Surrogate-model predictions

compound & space group & case & functional & result \\
\hline
IGZO (InGaZnO$_{4}$) & P2/m & nearest-neighbor $\mathrm{Re_{Ga}}$–$\mathrm{Co_{i}}$ pair, an ordered alloy & surrogate HSE06 & complex binding energy (energy released on pairing) for n-type limit, E$_{F}$ = E$_{c}$ 0.42 eV \\
silicon (Si) & - & substitutional boron next to a vanadium interstitial defect & ML-HSE06 & complex binding energy (energy released on pairing) for ($\mathrm{B_{Si}}$-$\mathrm{vanadium_{i}}$)$^{+1}$ formed from $\mathrm{B_{Si}}^{-1}$ + $\mathrm{vanadium_{i}}^{+2}$ 0.96 eV \\
zinc-blende SiGe & F-43m & B on Ge's site next to interstitial K, an ordered alloy & ML-HSE06 & complex binding energy (energy released on pairing) for ($\mathrm{B_{Ge}}$-$\mathrm{K_{i}}$)$^{0}$ formed from $\mathrm{B_{Ge}}^{-1}$ + $\mathrm{K_{i}}^{+1}$ 0.32 eV \\
zinc selenide (ZnSe) & - & nearest-neighbor $\mathrm{Mo_{Zn}}$–$\mathrm{Fe_{i}}$ pair & surrogate HSE06 & complex binding energy (energy released on pairing) for ($\mathrm{Mo_{Zn}}$-$\mathrm{Fe_{i}}$)$^{-1}$ formed from $\mathrm{Mo_{Zn}}^{-1}$ + $\mathrm{Fe_{i}}^{0}$ 0.52 eV \\
HfO2 & Pca21 & Al on Hf's site next to a vacancy of Hf & ML-predicted HSE06 & complex binding energy (energy released on pairing) for ($\mathrm{Al_{Hf}}$-$\mathrm{Va_{Hf}}$)$^{-2}$ formed from $\mathrm{Al_{Hf}}^{-1}$ + $\mathrm{Va_{Hf}}^{-1}$ 0.56 eV \\
4H-silicon carbide & P6$_{3}$mc & nearest-neighbor $\mathrm{Mg_{Si}}$–$\mathrm{Te_{C}}$ pair & ML-HSE06 & complex binding energy (energy released on pairing) for neutral pair from neutral constituents 5.59 eV \\
quartz (silica) & P3$_{2}$21 & nearest-neighbor $\mathrm{Nb_{Si}}$–$\mathrm{Zr_{Si}}$ pair & ML-estimated HSE06 & complex binding energy (energy released on pairing) for neutral pair from neutral constituents 0.25 eV \\
monoclinic gallium oxide & - & nearest-neighbor $\mathrm{Mo_{Ga}}$–$\mathrm{P_{O}}$ pair & ML-HSE06 & complex binding energy (energy released on pairing) for neutral pair from neutral constituents 1.47 eV \\
hexagonal La2O3 & P-3m1 & interstitial Cl next to interstitial Cl & ML-predicted HSE06 & complex binding energy (energy released on pairing) for ($\mathrm{Cl_{i}}$-$\mathrm{Cl_{i}}$)$^{-2}$ formed from $\mathrm{Cl_{i}}^{-1}$ + $\mathrm{Cl_{i}}^{-1}$ 0.37 eV \\
gallium phosphide (GaP) & - & nearest-neighbor $\mathrm{Be_{Ga}}$–$\mathrm{Va_{Ga}}$ pair & ML-predicted HSE06 & complex binding energy (energy released on pairing) for ($\mathrm{Be_{Ga}}$-$\mathrm{Va_{Ga}}$)$^{-2}$ formed from $\mathrm{Be_{Ga}}^{-1}$ + $\mathrm{Va_{Ga}}^{-1}$ -0.11 eV \\
α-alumina & - & nearest-neighbor $\mathrm{S_{O}}$–$\mathrm{H_{i}}$ pair & ML-estimated HSE06 & complex binding energy (energy released on pairing) for ($\mathrm{S_{O}}$-$\mathrm{H_{i}}$)$^{+1}$ formed from $\mathrm{S_{O}}^{0}$ + $\mathrm{H_{i}}^{+1}$ 0.7 eV \\
BN & F-43m & P on B's site next to interstitial H & surrogate HSE06 & complex binding energy (energy released on pairing) for n-type limit, E$_{F}$ = E$_{c}$ 1.72 eV \\
2H-MoS2 & P63/mmc & N on S's site next to a vacancy of S & estimated HSE06 & complex binding energy (energy released on pairing) for ($\mathrm{N_{S}}$-$\mathrm{Va_{S}}$)$^{-2}$ formed from $\mathrm{N_{S}}^{-1}$ + $\mathrm{Va_{S}}^{-1}$ -0.07 eV \\
HfZrO4 & Pc & La on Zr's site next to Si on O's site, an ordered alloy & ML-predicted HSE06 & complex binding energy (energy released on pairing) for neutral pair from neutral constituents 2.93 eV \\
2H-tungsten diselenide & - & nearest-neighbor $\mathrm{Va_{Se}}$–$\mathrm{C_{i}}$ pair & ML-predicted HSE06 & complex binding energy (energy released on pairing) for ($\mathrm{Va_{Se}}$-$\mathrm{C_{i}}$)$^{+1}$ formed from $\mathrm{Va_{Se}}^{0}$ + $\mathrm{C_{i}}^{+1}$ 2.25 eV \\
C & Fd-3m & Mg on C's site next to interstitial K & estimated HSE06 & complex binding energy (energy released on pairing) for n-type limit, E$_{F}$ = E$_{c}$ 3.24 eV \\
m-zirconia & - & nearest-neighbor $\mathrm{Nb_{Zr}}$–$\mathrm{W_{Zr}}$ pair & ML-HSE06 & complex binding energy (energy released on pairing) for ($\mathrm{Nb_{Zr}}$-$\mathrm{W_{Zr}}$)$^{-2}$ formed from $\mathrm{Nb_{Zr}}^{-1}$ + $\mathrm{W_{Zr}}^{-1}$ -0.08 eV \\
2H-WS2 & P63/mmc & Mg on W's site next to Zn on W's site & ML-predicted HSE06 & complex binding energy (energy released on pairing) for ($\mathrm{Mg_{W}}$-$\mathrm{Zn_{W}}$)$^{-3}$ formed from $\mathrm{Mg_{W}}^{-2}$ + $\mathrm{Zn_{W}}^{-1}$ 0.06 eV \\
zinc oxide (ZnO) & - & nearest-neighbor $\mathrm{Va_{O}}$–$\mathrm{Cu_{i}}$ pair & estimated HSE06 & complex binding energy (energy released on pairing) for ($\mathrm{Va_{O}}$-$\mathrm{Cu_{i}}$)$^{+1}$ formed from $\mathrm{Va_{O}}^{0}$ + $\mathrm{Cu_{i}}^{+1}$ 0.67 eV \\
bixbyite indium oxide & - & nearest-neighbor $\mathrm{Zn_{In}}$–$\mathrm{Li_{i}}$ pair & ML-HSE06 & complex binding energy (energy released on pairing) for neutral pair from neutral constituents 2.58 eV \\
aluminum nitride (AlN) & - & nearest-neighbor $\mathrm{Sb_{Al}}$–$\mathrm{O_{i}}$ pair & ML-predicted HSE06 & complex binding energy (energy released on pairing) for ($\mathrm{Sb_{Al}}$-$\mathrm{O_{i}}$)$^{+2}$ formed from $\mathrm{Sb_{Al}}^{+2}$ + $\mathrm{O_{i}}^{0}$ 0.02 eV \\
β-silicon nitride & P6$_{3}$/m & nearest-neighbor $\mathrm{Ga_{Si}}$–$\mathrm{C_{i}}$ pair & surrogate HSE06 & complex binding energy (energy released on pairing) for ($\mathrm{Ga_{Si}}$-$\mathrm{C_{i}}$)$^{+1}$ formed from $\mathrm{Ga_{Si}}^{-1}$ + $\mathrm{C_{i}}^{+2}$ 1.72 eV \\
α-quartz germanium dioxide & P3$_{1}$21 & nearest-neighbor $\mathrm{S_{O}}$–$\mathrm{Si_{Ge}}$ pair & estimated HSE06 & complex binding energy (energy released on pairing) for ($\mathrm{S_{O}}$-$\mathrm{Si_{Ge}}$)$^{+3}$ formed from $\mathrm{S_{O}}^{+2}$ + $\mathrm{Si_{Ge}}^{0}$ + h⁺ -0.1 eV \\
gallium nitride (GaN) & - & nearest-neighbor $\mathrm{As_{N}}$–$\mathrm{Cr_{i}}$ pair & ML-predicted HSE06 & complex binding energy (energy released on pairing) for E$_{F}$ = E$_{v}$ + E$_{g}$/2 0.43 eV \\